{"formula": "cubic Sc3ZnN", "sg": "Pm-3m", "xc": "ML-r²SCAN", "ħω_p [eV]": 1.04}
{"formula": "Sr6CuZn2", "sg": "Immm", "xc": "ML-r²SCAN", "ħω_p [eV]": 2.05}
{"formula": "orthorhombic Zr2Mn2IrRh", "sg": "Imma", "xc": "ML-r²SCAN", "ħω_p [eV]": 2.72}
{"formula": "tetragonal BaMnIn6", "sg": "P4/mmm", "xc": "ML-r²SCAN", "ħω_p [eV]": 4.13}